Surrogate-model predictions

At the ML-HSE06 level, the lanthanum-tellurium pair (La_Ti–Te_O) in anatase (TiO2) shows a binding energy (positive if they attract) (La_Ti(-1) + Te_O(+4) → La_Ti–Te_O(+3)) of 0.81 eV.
At the surrogate HSE06 level, the lutetium-selenium pair (Lu_Hf–Se_O) in monoclinic HfO2 [P21/c, No. 14] (remark: shallow levels aren't counted) shows a transition level above valence band (+3/+1) of 1.41 eV.
According to estimated HSE06, the tungsten-beryllium pair (W_Zr–Be_i) in baddeleyite (ZrO2) (remark: shallow levels aren't counted) has a transition level above valence band (0/-1) of 4.62 eV.
According to ML-predicted HSE06, the vacancy-chlorine pair (Va_P–Cl_i) in GaP (remark: shallow levels aren't counted) has a transition level above valence band (+1/0) of 0.75 eV.